A fitted model's guesses for real and hypothetical materials.

[ML-DFT-r2SCAN] LaCuDy2Ga in Imm2, #44: bare Drude plasma energy = 2.73 eV
[ML-DFT-r2SCAN] Ti4AgGaC2 in P63/mmc: ε2 at 1.5 eV excluding the intraband (Drude) term = 19.6
[ML-DFT-r2SCAN] Al2CrO6 in P42/mnm, #136: shear-wave speed cs = 5.58 km/s
[ML-r2SCAN+rVV10] RuAl(110) in contact with Ti2N(101) (anti-rutile structure): equilibrium interface separation deq = 1.96 Å
[ML-r2SCAN+rVV10] Nb6F12CaN2O8 in Fdd2, #43: n-type DOS effective mass = 7.9 m_0
[ML-DFT-r2SCAN] SrIrAl4 in Pmma, #51: K/μ = 1.40
[ML-r2SCAN+rVV10] film of I-42m V3S(110) on Pm-3m Ca3SnO(100): interface dipole Δ = 1.44 eV
[ML-DFT-r2SCAN] LaPd2MnGa2 in P-3m1, #164: reflectance at a wavelength of 550 nm = 49.7 %
[ML-DFT-r2SCAN] MgIn2SiAs4 in I-42m, #121: effective g33 along the optimum direction = 7 mV m/N
[ML-DFT-r2SCAN] IrPt4In in C2/m, #12: resistivity × MFP along the best axis = 8.4 ×10⁻¹⁶ Ω m²
[ML-r2SCAN shifted to the HSE06 gap] BaSn(BO3)2 in R-3: refractive index along the c axis at 589 nm = 1.67
[ML-DFT-r2SCAN] ScZr2O2 in I4/mmm: reflectance at the dip minimum = 39.6 %
[ML-r2SCAN+rVV10] Y3S5 in P63/mmc, #194: reflectance at a wavelength of 633 nm = 14.4 %
[ML-r2SCAN+rVV10] Hg2InBi5 in Cm: average acoustic velocity = 1.090 km/s
[ML-DFT-r2SCAN] SrCaMgP2O8 in P-1: transverse contraction ratio = 0.278
[ML-DFT-r2SCAN] TcMo2As8P4 in C2221, #20: electron Fröhlich coupling constant = 0.110